Neural-network predictions for real and hypothetical materials:

Within ML-r2SCAN with HSE06 band edges, Sn incorporated on the In sublattice in Al2InP3 [Cc] (in the growth that favours it most) (remark: further charges may be stable) is found to have a ΔEf(q = +1) with the Fermi energy at the VBM of -1.1 eV.

Within ML-DFT (r2SCAN), In2Ni9Ag [R-3m] is found to have a plasma frequency along the direction where it is highest of 4.2 eV.

A (100) slab of LuKCl4 [P2/c] (from the bulk band edges) was studied in ML-hybrid DFT (HSE06), where its electron affinity equals 1.3 eV.

Sm(OH)2Cl [Pnma] was studied in ML-r2SCAN shifted to the HSE06 gap, where its absorption coefficient at 589 nm from direct transitions equals 0 per μm.